PbSnO3/LaScO3 interface, (001) orientation, at the in-plane lattice constant of K0.5Ag0.5Nb0.75Sb0.25O3; an ML model of a dielectric-dependent hybrid+SOC (remark: this method failed a lab check); CBM of the second layer relative to the first layer 2.60 eV
LaGaxIn1−xO3 (x = 0.75)/AgNbO3 interface, (001) orientation, at the in-plane lattice constant of KNbO3; an ML model of a dielectric-dependent hybrid+SOC (remark: this method failed a lab check); CBM of the second layer relative to the first layer -2.38 eV
BaxPb1−xTiO3 (x = 0.5)/NaTaxSb1−xO3 (x = 0.25) interface, (001) orientation, at the in-plane lattice constant of SrTiO3; an ML model of a dielectric-dependent hybrid+SOC (remark: this method failed a lab check); CBM of the second layer relative to the first layer 0.11 eV
SrxPb1−xTiO3 (x = 0.5)/Ca0.5Pb0.5Zr0.5Sn0.5O3 interface, (001) orientation, at the in-plane lattice constant of SrTiO3; an ML model of a dielectric-dependent hybrid+SOC (remark: this method failed a lab check); CBM of the second layer relative to the first layer 1.73 eV
BaZr0.75Hf0.25O3/Sr0.5Pb0.5HfO3 on Sr0.5Ca0.5HfO3(001); an ML model of a dielectric-dependent hybrid+SOC (remark: this method failed a lab check); CBM of the second layer relative to the first layer -0.03 eV
YxBi1−xScO3 (x = 0.5)/LaScO3 interface, (001) orientation, at the in-plane lattice constant of LaAl0.25Sc0.75O3; an ML model of a dielectric-dependent hybrid+SOC (remark: this method failed a lab check); CBM of the second layer relative to the first layer 1.14 eV
LaScO3/NaTaxSb1−xO3 (x = 0.5) interface, (001) orientation, at the in-plane lattice constant of La0.5Bi0.5ScO3; an ML model of a dielectric-dependent hybrid+SOC (remark: this method failed a lab check); CBM of the second layer relative to the first layer -1.84 eV
Ba0.5Sr0.5Hf0.5Ti0.5O3/CaTiO3 on KTaO3(001); an ML model of a dielectric-dependent hybrid+SOC (remark: this method failed a lab check); CBM of the second layer relative to the first layer -0.51 eV
SrZr0.25Sn0.75O3/La0.5Y0.5LuO3 on SrZr0.25Sn0.75O3(001); an ML model of a dielectric-dependent hybrid+SOC (remark: this method failed a lab check); CBM of the second layer relative to the first layer 2.24 eV
PbSnxTi1−xO3 (x = 0.5)/LaxBi1−xScO3 (x = 0.5) interface, (001) orientation, at the in-plane lattice constant of BaSn0.25Ti0.75O3; an ML model of a dielectric-dependent hybrid+SOC (remark: this method failed a lab check); CBM of the second layer relative to the first layer 0.71 eV
β-(AlxGa1−x)2O3 (x = 0.125)/β-Al2O3 interface, (001) orientation, at the in-plane lattice constant of β-Ga2O3; an ML model of a dielectric-dependent hybrid+SOC (remark: this method failed a lab check); CBM of the second layer relative to the first layer 1.63 eV
NaSbO3/KTaxNb1−xO3 (x = 0.5) interface, (001) orientation, at the in-plane lattice constant of Ba0.5Pb0.5Sn0.5Ti0.5O3; an ML model of a dielectric-dependent hybrid+SOC (remark: this method failed a lab check); CBM of the second layer relative to the first layer 0.96 eV
Ba0.5Pb0.5HfO3/K0.5Na0.5SbO3 on BaSnO3(001); an ML model of a dielectric-dependent hybrid+SOC (remark: this method failed a lab check); CBM of the second layer relative to the first layer -3.33 eV
CaSnxTi1−xO3 (x = 0.25)/NaTaxSb1−xO3 (x = 0.5) interface, (001) orientation, at the in-plane lattice constant of SrTiO3; an ML model of a dielectric-dependent hybrid+SOC (remark: this method failed a lab check); CBM of the second layer relative to the first layer 0.61 eV
BaTiO3/LaGaxSc1−xO3 (x = 0.5) interface, (001) orientation, at the in-plane lattice constant of SrTiO3; an ML model of a dielectric-dependent hybrid+SOC (remark: this method failed a lab check); CBM of the second layer relative to the first layer 3.14 eV
β-Al0.5In0.25Ga1.25O3/β-AlGaO3 interface, (010) orientation, at the in-plane lattice constant of β-Ga2O3; an ML model of a dielectric-dependent hybrid+SOC (remark: this method failed a lab check); CBM of the second layer relative to the first layer 0.86 eV
β-(AlxIn1−x)2O3 (x = 0.75)/β-(AlxGa1−x)2O3 (x = 0.625) interface, (010) orientation, at the in-plane lattice constant of β-Al0.25Ga1.75O3; an ML model of a dielectric-dependent hybrid+SOC (remark: this method failed a lab check); CBM of the second layer relative to the first layer 0.53 eV
K0.5Ag0.5NbO3/La0.5Bi0.5Al0.25Sc0.75O3 on Na0.5Ag0.5Ta0.5Nb0.5O3(001); an ML model of a dielectric-dependent hybrid+SOC (remark: this method failed a lab check); CBM of the second layer relative to the first layer 1.58 eV
BaTiO3/SrxPb1−xTiO3 (x = 0.5) interface, (001) orientation, at the in-plane lattice constant of NdScO3; an ML model of a dielectric-dependent hybrid+SOC (remark: this method failed a lab check); CBM of the second layer relative to the first layer 0.12 eV
BiScO3/CaZrxTi1−xO3 (x = 0.75) interface, (001) orientation, at the in-plane lattice constant of BaSn0.75Ti0.25O3; an ML model of a dielectric-dependent hybrid+SOC (remark: this method failed a lab check); CBM of the second layer relative to the first layer 0.35 eV
β-Al0.5Ga1.5O3/β-Al0.5In0.25Ga1.25O3 on β-Al0.75In0.25GaO3(010); an ML model of a dielectric-dependent hybrid+SOC (remark: this method failed a lab check); CBM of the second layer relative to the first layer -0.26 eV
AgSbO3/PbHfO3 on SrTiO3(001); an ML model of a dielectric-dependent hybrid+SOC (remark: this method failed a lab check); CBM of the second layer relative to the first layer 2.38 eV
LaAlxSc1−xO3 (x = 0.25)/BaxSr1−xTiO3 (x = 0.5) interface, (001) orientation, at the in-plane lattice constant of LaAl0.75Sc0.25O3; an ML model of a dielectric-dependent hybrid+SOC (remark: this method failed a lab check); CBM of the second layer relative to the first layer -2.75 eV
LaxBi1−xInO3 (x = 0.5)/AgNbO3 interface, (001) orientation, at the in-plane lattice constant of KNbO3; an ML model of a dielectric-dependent hybrid+SOC (remark: this method failed a lab check); CBM of the second layer relative to the first layer -1.77 eV